{"formula": "a-Ta₀.₈Nb₀.₂O₂.₄ on top of GaN", "xc": "ML-r2SCAN with hybrid band edges", "remark": "a learned potential made the glass; this method failed a lab check", "conduction-edge offset (barrier for electrons) [eV]": 1.06}
{"formula": "amorphous Nb0.8Zr0.2O2.4 on 4H-SiC", "xc": "ML-r2SCAN with hybrid band edges", "remark": "a learned potential made the glass; this method failed a lab check", "conduction-edge offset (barrier for electrons) [eV]": -0.16}
{"formula": "a-Ta₀.₇Mg₀.₃O₂.₀₅ on top of Si", "xc": "ML-r2SCAN with hybrid band edges", "remark": "a learned potential made the glass; this method failed a lab check", "conduction-edge offset (barrier for electrons) [eV]": 0.93}
{"formula": "a-Hf₀.₉Si₀.₁O₁.₄₅N₀.₃₆ on top of 1L MoSe₂", "xc": "ML-r2SCAN with hybrid band edges", "remark": "a learned potential made the glass; this method failed a lab check", "conduction-edge offset (barrier for electrons) [eV]": 1.71}